At the ML-HSE06 hybrid DFT level, an O substitutional on Sb in Sr$_6$Sb$_2$AsP (P2$_1$/c) (remark: further charges may be stable) shows a (0/-1) charge transition level above the VBM of 1.61 eV.